Machine-learning estimates, not calculations

Q: What does ML-DFT-HSE06 give for a Si_Zr-Ga_Zr pair in HfO4Zr (Pc) (ordered alloy) (remark: shallow levels aren't counted)?
A: The transition level above valence band (0/-1) is 1.13 eV.

Task: estimate the ML-DFT-HSE06 result for Al on Si's site next to In on Si's site in 4H-SiC (P63mc) (remark: shallow levels aren't counted).
Answer: transition level above valence band (0/-1) 0.35 eV

Task: estimate the ML-DFT-HSE06 result for a Zr_Hf-Li_Hf pair in monoclinic HfO2 (remark: shallow levels aren't counted).
Answer: transition level above valence band (-1/-3) 1.73 eV

Task: estimate the estimated DFT-HSE06 result for a Mn_In-Ca_In pair in bixbyite In2O3 (Ia-3) (remark: shallow levels aren't counted).
Answer: transition level above valence band (+2/+1) 0.07 eV

Q: What does ML-DFT-HSE06 give for a K_i-Fe_Al pair in alpha-Al2O3 (R-3c) (remark: shallow levels aren't counted)?
A: The transition level above valence band (+2/+1) is 0.73 eV.

Task: estimate the ML-predicted DFT-HSE06 result for a Ta_Si-Cd_Si pair in β-N4Si3 (remark: shallow levels aren't counted).
Answer: transition level above valence band (+1/0) 0.39 eV